- MgPt5 (P6/mmm): ML-r²SCAN E 210 GPa
- Sr2HgSb2 (Cmc21): ML-r²SCAN r2SCAN-calculated gap in the absence of spin-orbit effects 0.35 eV
- Rh3AuLa2Si4 (P-4m2, No. 115): ML-r²SCAN imaginary permittivity ε″ at 633 nm 10.5
- Fe10PaNa3KO20 (Fmm2, No. 42): ML-r²SCAN+U shifted to the HSE06 gap lowest photon energy with direct absorption coefficient α_dir ≥ 1 μm⁻¹ 1.98 eV
- ZnNi14CuO16 (P4/mmm, No. 123): ML-r²SCAN shifted to the HSE06 gap refractive index n in the crystallographic c direction at λ = 589 nm 2.25
- Na4Li3U2Ta3Mn3O20 (Pmm2): ML-r²SCAN+U separation between the lowest conduction band and the next one of the same spin 0.03 eV
- Mg6Ir (Cmcm): ML-r²SCAN stiffness matrix element C13 34 GPa
- Cu6Fe3Al2Mg4P5O30 (C2, No. 5): ML-r²SCAN+U shifted to the HSE06 gap n at 589 nm 1.87